Approximate values: calculated results with some random noise added.

What does approximate DFT (r2SCAN) give for the segregation energy from bulk Al$_{0.25}$Ga$_{0.75}$N of oxygen substituted for nitrogen at the interface of Al$_{0.25}$Ga$_{0.75}$N grown on GaN(0001) (2.85×10¹⁴ per cm²)? about 0.0 eV.
In the case of the interface of InAlAs (In content 37.5%) with InAlAs (In content 87.5%), (001) orientation, at the in-plane lattice constant of InP, the valence band offset E$_v$(In$_{0.375}$Al$_{0.625}$As) − E$_v$(In$_{0.875}$Al$_{0.125}$As) from approximate HSE06 with spin–orbit coupling is -0.34 eV.
At the approximate DFT (r2SCAN) level, the energy change on moving the impurity from the main interface site to the As site in the bulk of GaAs for carbon substituted for arsenic at the interface of AlAs grown on GaAs(001) (1.56×10¹⁴ per cm²) is about 0.5 eV.
Result for C migration by the interstitial mechanism in GaP (F-43m, zinc-blende, charge +2), approximate hybrid DFT (HSE06) level, migration barrier for 3D percolation: about 1.20 eV.
Density functional theory with approximate r²SCAN with HSE06 band edges puts the electron Schottky barrier for the interface between CuZn and α-Ga$_2$O$_3$(0001) (remark: this method failed its lab check) at about 1.19 eV.
Within approximate HSE06 with spin–orbit coupling, the E$_{seg}$ (bulk → site) for Se substituting for Si in atomic layer 1 of the interface between amorphous Ti$_{0.50}$Si$_{0.50}$ and Si (site 3, coordinated by 4 Ti and 2 Si, sample 14) comes to about -1.75 eV.
Density functional theory with approximate PBE0 puts the (-/2-) charge transition level above the VBM for the germanium-scandium pair (GeAl–ScAl) in wurtzite AlN (P6$_3$mc) (remark: some electrons of Ge_Al–Sc_Al(-2) may be the host's own) at 5.8 eV.
With exchange and correlation described by approximate r²SCAN+rVV10 with HSE06 band edges, the valence band offset E$_v$(SiH) − E$_v$(PbI$_2$) for PbI2 on SiH (remark: this method failed a lab check: barrier for holes) is 0.8 eV.
The conduction band offset E$_c$(antimonene) − E$_c$(MoS$_2$) obtained with approximate r²SCAN+rVV10 with HSE06 band edges for monolayer antimonene stacked on monolayer MoS$_2$ is 1.1 eV.
Based on approximate HSE06 with spin–orbit coupling, the conduction band offset E$_c$(In$_{0.375}$Ga$_{0.625}$As$_{0.8125}$Sb$_{0.1875}$) − E$_c$(In$_{0.5625}$Al$_{0.3125}$Ga$_{0.125}$As) for the interface of In$_{0.5625}$Al$_{0.3125}$Ga$_{0.125}$As with In$_{0.375}$Ga$_{0.625}$As$_{0.8125}$Sb$_{0.1875}$, (001) orientation, at the in-plane lattice constant of InP is estimated at -0.19 eV.
Checked the approximate hybrid DFT (HSE06) E$_b$ for E$_F$ = E$_v$ + E$_g$/2 (> 0 is attractive) for the rhenium-hydrogen pair ($\mathrm{Re_{Mo}}$–$\mathrm{H_{i}}$) in molybdenite (MoS$_2$) (P6$_3$/mmc) (remark: the donor level of Re_Mo is probably too deep) and got 0.23 eV.
With approximate r²SCAN with HSE06 band edges, the hole Schottky barrier for the interface between Ca$_2$In and 3C-SiC(110) (remark: this method failed its lab check) is about 1.75 eV.
Estimated work of separation for monoclinic ScNbO$_4$(110) deposited on rhombohedral GeTe(11$\bar{2}$0) (approximate r²SCAN+rVV10): 0.7 J m-2.
The approximate hybrid DFT (HSE06) prediction for the E$_b$ for neutral pair from neutral constituents (> 0 is attractive) of Si on Zr's site next to a vacancy of O in monoclinic ZrO2 (P21/c) is 1.14 eV.
The migration barrier for 3D percolation obtained with approximate DFT (r2SCAN) for zirconium diffusing interstitially in zinc-blende ZnSe (q=+1, unpaired electrons: 3) (remark: The search reached its limit of time before it had tried every likely hop, so a lower path is likelier than usual; If the spin changes on the way, to 1 unpaired electrons, the barrier in r2SCAN could be as low as 0.78 eV) is 1.9 eV.
The short answer is that the approximate r²SCAN+rVV10 with HSE06 band edges conduction band offset E$_c$(BaZnF$_4$) − E$_c$(Nb$_2$O$_5$) for Cmc21 BaZnF4(110) on C2/c Nb2O5(100) is about 2.02 eV.
